Estimated by a model fitted to DFT

Q: What does surrogate HSE06 give for the Li_Mg-Cl_i pair in periclase (MgO)?
A: The pair binding energy (Li_Mg(-1) + Cl_i(0) → Li_Mg–Cl_i(-1)) is 0.58 eV.

Q: What does ML-estimated HSE06 give for Sb on Zr's site next to Ti on Hf's site in Hf0.5Zr0.5O2 in hafnia's polar orthorhombic form, with Hf and Zr in alternate (001) planes?
A: The binding energy evaluated at the conduction band's bottom is -0.25 eV.

Q: What does ML-HSE06 give for a vacancy on the Se sublattice as a nearest neighbour of the S-on-Se substitution in zinc-blende ZnSe (F-43m)?
A: The binding energy (positive if they attract) (between neutral defects) is 0.15 eV.

Task: estimate the surrogate HSE06 result for substitutional B on the Ga site adjacent to the Fe interstitial in zinc-blende GaAs (F-43m).
Answer: Fermi-level-dependent binding energy at the conduction band's bottom 0.12 eV

Q: What does ML-estimated HSE06 give for a complex of calcium in place of one silicon atom and fluorine on the oxygen site in orthorhombic Si2N2O?
A: The binding energy associated with Ca_Si(-2) + F_O(-1) → Ca_Si–F_O(-3) is -0.22 eV.

Q: What does ML-predicted HSE06 give for Zn on the Al site beside C in place of one N atom in wurtzite AlN?
A: The E_B (neutral) is 1.06 eV.

Task: estimate the surrogate HSE06 result for a complex of Ca at a Hf site and an extra, interstitial Mn atom in HfO2 (Pca21).
Answer: binding energy (positive if they attract) (Ca_Hf(-2) + Mn_i(-3) → Ca_Hf–Mn_i(-5)) -0.51 eV

Task: estimate the ML-HSE06 result for a single Hf atom replacing Al and C on the Al sublattice on neighbouring sites in θ-Al2O3.
Answer: stabilization energy of the pair in C_Al(-2) + Hf_Al(-1) → C_Al–Hf_Al(-3) 2.06 eV

Q: What does estimated HSE06 give for the Na_Sc-S_O pair in bixbyite Sc2O3?
A: The binding energy for E_F pinned at the conduction band's bottom is 0.34 eV.

Q: What does estimated HSE06 give for the nearest-neighbour pair of the H-on-Si substitution and As substituting for Si in 4H-SiC (P63mc)?
A: The binding energy in the neutral charge state is 3.6 eV.

Q: What does ML-predicted HSE06 give for a complex of substitutional carbon on the nitrogen sublattice and a copper interstitial in bulk hexagonal BN?
A: The energy gain upon C_N(-1) + Cu_i(+1) → C_N–Cu_i(0) is 2.06 eV.

Q: What does ML-estimated HSE06 give for a complex of a Sn_Y substitution and Zn substituting for Y in cubic Y2O3 (Ia-3)?
A: The association energy for Sn_Y(-1) + Zn_Y(-3) → Sn_Y–Zn_Y(-4) is -0.26 eV.

Task: estimate the ML-HSE06 result for Sr on Ga's site next to interstitial C in wurtzite GaN (P63mc).
Answer: equilibrium binding energy at the conduction band's bottom 0.26 eV

Q: What does surrogate HSE06 give for a nearest-neighbor pair of titanium at a zirconium site and a Ti_Zr substitution in zircon (ZrSiO4)?
A: The binding energy (positive if they attract) (Ti_Zr(0) + Ti_Zr(+1) → Ti_Zr–Ti_Zr(+1)) is 0.09 eV.

Task: estimate the ML-HSE06 result for S on the Si site next to Ti on the Si site in diamond cubic Si (Fd-3m).
Answer: binding energy for E_F pinned at the conduction band's bottom 0.96 eV

Task: estimate the ML-predicted HSE06 result for the Br_O-K_i complex in hexagonal La2O3.
Answer: binding energy (positive if they attract) (Fermi level at mid-gap) 0.04 eV